Surrogate-model predictions for real and hypothetical materials (not simulated directly).

We ran ML-r²SCAN on CsK3H6PdPt (P21) and found that its electron band mass is 0.9 m0.
We ran ML-r²SCAN on the FeB4–AlGaAs2(110) interface and found that its γ_int is 1.8 J/m^2.
We ran ML-r²SCAN+rVV10 on Y(0001) on Mo2C(111) (ζ-Fe2N structure) (remark: this method failed a lab check) and found that its interfacial work of separation is 3.5 J/m^2.
We ran ML-HSE06+SOC on GaSb/AlAs0.75Sb0.25 on InAs(001) (remark: this method failed a lab check) and found that its VBO (GaSb relative to AlAs0.75Sb0.25) is 0.7 eV.
We ran ML-HSE06+SOC on the junction between InxAl1−xAs (x = 0.5) and ZnTe grown on In0.375Al0.625As(001) (remark: this method failed a lab check) and found that its VBO (In0.5Al0.5As relative to ZnTe) is -0.4 eV.
When HfTaW (Imma) is calculated with ML-r²SCAN, the predicted energy band gap is 0.0 eV.
When the SiGe3–a-BaTiO3 interface is calculated with ML-r²SCAN with hybrid band edges (remark: a learned potential made the glass; this method failed a lab check), the electron injection barrier is 2.2 eV.
We ran ML-r²SCAN on dilute-limit V incorporation in face-centered cubic platinum and found that its enthalpy of solution from the pure element is -2.6 eV.
When Bi7V24AsO72 (C2) is calculated with ML-HSE06, the predicted energy band gap is 3.4 eV.
We ran ML-r²SCAN+rVV10 on Na6Nd2YAs3S12 (P3m1) and found that its enthalpy of formation is -1.4 eV atom⁻¹.
When Ba24NiAg6IrAu6 (P-6m2) is calculated with ML-r²SCAN, the ρ(300 K) is 112 μΩ-cm.
We ran ML-PBEsol+SOC on UAl9Cu5Ni (Pnma) and found that its ρ(300 K) is 33 μΩ-cm.